Rough figures, taken from calculations and perturbed at random

approximate HSE06 gives Hf on Zr's site next to interstitial H in monoclinic ZrO2 in P21/c a complex binding energy (> 0 is attractive) for (Hf_Zr–H_i)^+1 formed from Hf_Zr^0 + H_i^+1 of 0.21 eV.
approximate HSE06 predicts that a complex of P on the Si site and an interstitial H atom (P_Si–H_i) in quartz (SiO2) in P3_221, no. 154 has a complex binding energy (> 0 is attractive) for neutral pair from neutral constituents of 4.14 eV.
approximate r2SCAN gives vacancy-mediated Cl diffusion on the O sublattice in β-Ga2O3 (q=+3) (remark: The guest and the vacancy have formal charges of one sign, so they may repel, and be kept together only by the definition) a barrier to migration in the [0 1 0] direction of 2.39 eV.
approximate HSE06 predicts that P hopping between interstitial positions in monoclinic HfO2 (q=+5) has an energy barrier for migration within the (1 0 0) plane of 2.47 eV.
approximate HSE06 gives Ta on Hf's site next to Y on Hf's site in HfZrO4 in Pc (an ordered alloy) a (+1/0) donor level above the valence band of 0.41 eV.
approximate r2SCAN gives vacancy-mediated N diffusion on the Si sublattice in 4H-SiC (q=+1) (remark: In r2SCAN a form with the empty site further from the guest, or the host further rearranged, lies up to 0.9 eV below the lowest compact form; In r2SCAN the search met a form with two or more host atoms on other elements' sites, 7.3 eV under the path's top; The program warned of excitonic_instability at the lowest form or on the highest hop, so an electronic state may not be the lowest; At the highest saddle the closed shell isn't the lowest electronic state) an energy barrier for migration within the (0 0 1) plane of 6.69 eV.
approximate HSE06 predicts that a complex of Ti on the Al site and Zr on the Al site (Ti_Al–Zr_Al) in α-Al2O3 has a complex binding energy (> 0 is attractive) for neutral pair from neutral constituents of 1.42 eV.
approximate HSE06 gives a complex of C on the N site and Ti on the Al site (C_N–Ti_Al) in wurtzite AlN (remark: C_N–Ti_Al(+4) may not be converged; C_N(+5) may not be converged) a complex binding energy (> 0 is attractive) for p-type limit, E_F = E_v of -1.5 eV.
approximate HSE06 predicts that a complex of Ge on the La site and Zr on the La site (Ge_La–Zr_La) in hexagonal La2O3 in P-3m1, no. 164 (remark: the host may rearrange around Ge_La–Zr_La(+3)) has a (+3/+2) triple donor level above the valence band of -0.05 eV.
approximate HSE06 predicts that C on P's site next to Si on In's site in zinc-blende InP in F-43m has a complex binding energy (> 0 is attractive) for E_F = E_v + E_g/2 of 0.16 eV.
approximate HSE06 gives a complex of C on the Ga site and Ca on the Ga site (C_Ga–Ca_Ga) in wurtzite GaN in P6_3mc, no. 186 a complex binding energy (> 0 is attractive) for E_F = E_v + E_g/2 of 1.66 eV.
approximate HSE06 gives a complex of a substitutional In atom and the Si self-interstitial (In_Si–Si_i) in diamond cubic Si in Fd-3m, no. 227 (remark: at or just beyond a band edge in HSE06) an acceptor ionization energy (0/−1) of 1.3 eV.
approximate HSE06 predicts that a complex of F on the O site and Si on the Sc site (F_O–Si_Sc) in cubic Sc2O3 has a (+2/0) transition level above the valence band of 4.74 eV.
approximate HSE06 predicts that a complex of Mg on the B site and a N vacancy (Mg_B–V_N) in h-BN has a (+1/0) donor level above the valence band of 0.83 eV.